These calculated values have been blurred a little, so none is exact

Formula, Space group, System, Method, Remark, Result
rock-salt MgO, -, "interstitial beryllium (Beᵢ) diffusion, q=+2", approximate HSE06 hybrid DFT, -, migration barrier for 3D diffusion 2.16 eV
orthorhombic Si₂N₂O, -, "interstitial calcium (Caᵢ) diffusion, q=+2", approximate r2SCAN meta-GGA, -, E_mig along [0 0 1] 1.18 eV
rock-salt TaC, -, migration of the Ag(Ta)–V(Ta) pair, approximate r2SCAN meta-GGA, "The lowest form has the vacancy as far from the guest as the definition allows, so they may repel, and be kept together only by the definition", migration barrier for 3D diffusion 4.16 eV
3C-SiC, -, "interstitial hydrogen (Hᵢ) diffusion, q=+1", approximate HSE06 hybrid DFT, -, migration barrier for 3D diffusion 0.51 eV
hexagonal BN, -, "interstitial argon (Arᵢ) diffusion, q=0", approximate HSE06 hybrid DFT, -, energy barrier for migration within the (0 0 1) plane 0.04 eV
Y2O3, Ia-3, "Pt migration by the interstitial mechanism, bixbyite, charge +2", approximate r2SCAN meta-GGA, -, migration barrier for 3D diffusion 1.74 eV
rhombohedral LiTaO₃, -, "interstitial sulfur (Sᵢ) diffusion, q=-2", approximate HSE06 hybrid DFT, "In r2SCAN a form with the displaced host atom further from the guest, or the host further rearranged, lies up to 0.3 eV below the lowest compact form; The lowest form's or the saddle's largest moves, in the smaller cell and then in HSE06, add up to over 0.8 Å, so HSE06's value is less sure", E_mig along [1 -1 -1] 0.16 eV
zinc-blende InP, -, "interstitial antimony (Sbᵢ) diffusion, q=+1", approximate r2SCAN meta-GGA, -, migration barrier for 3D diffusion 0.81 eV
C, Fd-3m, "Sn migration by the vacancy mechanism, diamond-cubic, on C's site, paired with a vacancy of C, charge -2", approximate r2SCAN meta-GGA, "r2SCAN's barrier changed by -0.90 eV from the smaller supercell to the larger, so it may not be converged in the cell's size", migration barrier for 3D diffusion 9.84 eV
wurtzite BeO, -, "migration of the S(O)–V(O) pair, q=0", approximate r2SCAN meta-GGA, At the highest saddle the closed shell isn't the lowest electronic state, energy barrier for migration within the (0 0 1) plane 5.13 eV
bulk 2H-WSe₂, -, "interstitial silicon (Siᵢ) diffusion, q=+2", approximate r2SCAN meta-GGA, -, energy barrier for migration within the (0 0 1) plane 0.92 eV
rutile SnO₂, -, "interstitial iron (Feᵢ) diffusion, q=+2, unpaired electrons: 4", approximate HSE06 hybrid DFT, "In r2SCAN, at the highest saddle, a mostly filled level lies 0.29 eV above the host's conduction edge, so with that method's gap the defect may not hold this charge there", E_mig along [0 0 1] 0.7 eV
zinc-blende GaAs, -, "interstitial beryllium (Beᵢ) diffusion, q=+2", approximate HSE06 hybrid DFT, -, migration barrier for 3D diffusion 0.4 eV
fcc Rh, -, interstitial oxygen (Oᵢ) diffusion, approximate r2SCAN meta-GGA, -, migration barrier for 3D diffusion 1.53 eV
bulk 2H-MoS₂, -, "interstitial bromine (Brᵢ) diffusion, q=-1", approximate HSE06 hybrid DFT, "r2SCAN's barrier changed by -0.31 eV from the smaller supercell to the larger, so it may not be converged in the cell's size", energy barrier for migration within the (0 0 1) plane 1.55 eV
bulk 2H-WS₂, -, "interstitial chlorine (Clᵢ) diffusion, q=-1", approximate r2SCAN meta-GGA, "r2SCAN's barrier changed by -0.32 eV from the smaller supercell to the larger, so it may not be converged in the cell's size", energy barrier for migration within the (0 0 1) plane 1.66 eV
anatase TiO₂, -, "interstitial chlorine (Clᵢ) diffusion, q=-1", approximate r2SCAN meta-GGA, -, energy barrier for migration within the (0 0 1) plane 0.63 eV
GeO2, P42/mnm, "Ru migration by the interstitial mechanism, rutile, charge +2", approximate HSE06 hybrid DFT, -, E_mig along [1 0 0] 2.89 eV
SnO, P4/nmm, "Fe migration by the interstitial mechanism, tetragonal, charge +1, unpaired electrons: 3", approximate HSE06 hybrid DFT, -, energy barrier for migration within the (0 0 1) plane 0.33 eV
zinc-blende GaSb, -, "interstitial manganese (Mnᵢ) diffusion, q=+1, unpaired electrons: 4", approximate r2SCAN meta-GGA, -, migration barrier for 3D diffusion 0.06 eV
Si, Fd-3m, "Ga migration by the vacancy mechanism, diamond-cubic, on Si's site, paired with a vacancy of Si, charge -1, unpaired electrons: 2", approximate HSE06 hybrid DFT, -, migration barrier for 3D diffusion 1.09 eV